# Predictions of a model fitted to DFT for known or invented materials (not first-principles results)

At the ML-r2SCAN and r2SCAN+rVV10 level, Ba₂Cd₃CaS₆ [C2/m] shows a static dielectric constant of 19.7.
According to ML-r2SCAN+rVV10 with HSE06 band edges, palladium(001) on a zinc gallate (001) substrate has an n-type Schottky barrier height of 1.61 eV.
According to ML-r2SCAN+rVV10, a CoGeS₃(001) slab [I4₁/amd] has an E_vac − EF of 5.45 eV.
According to ML-r2SCAN, the alumina–Pt₃Y interface, with 4.5 interfacial O atoms per nm² (remark: a learned potential made the glass) has an unrelaxed work of separation of 2.94 J/m2.
At the ML-r2SCAN, quasi-harmonic to first order level, Zn6In2BiSb3Pd20 [C2/m] shows a r²SCAN orientation-averaged coefficient of linear thermal expansion at 300 K of 15.0 ppm/K.
At the ML-HSE06 level, As_{Si} in ZnSiP₂ [I4̄2d] (remark: further charges may be stable) shows an acceptor level (0/-) above Ev of 1.94 eV.
At the ML-HSE06 + spin-orbit coupling level, the Al₀.₈₁₂₅Ga₀.₁₈₇₅P/GaAs₀.₃₁₂₅P₀.₆₈₇₅ heterojunction (substrate: GaAs(001)) (remark: this method failed a lab check) shows a valence-band edge of Al₀.₈₁₂₅Ga₀.₁₈₇₅P above that of GaAs₀.₃₁₂₅P₀.₆₈₇₅ of -0.61 eV.
According to an ML model of a learned potential, SiAsTeSe glass (atomic ratio Si:As:Te:Se = 6:33:48:13) has a density (d) of 4.96 g/cc.